Estimates, from a fitted model

For each compound: ML-estimated elastic modulus E [gigapascals]; ML-estimated shear modulus G [GPa]; ML-estimated Debye temperature Θ_D [K]; ML-estimated enthalpy of formation [eV/atom]; ML-estimated thermal conductivity [W/(m K)]
Ti0.88Zr0.12 intermetallic | 112 43.0 360 -0.05 16.5
Y2SiNi2 | 107 38.3 310 -0.67 13.6
Cr0.97Fe0.03 intermetallic | 277 114 610 0.07 25.5
La2Ni1.42Rh0.25Cd intermetallic | 59 21.3 200 -0.38 6.4
Ni0.47Au0.53 intermetallic | 133 47.2 240 0.03 76
SrGa6Sb2P | 68 26.5 220 -0.35 3.17
Gd2Sc3Pt2 intermetallic (Cmmm) | 68 25.6 200 -0.86 3.48
Ta2Al intermetallic | 254 99 340 -0.24 15.3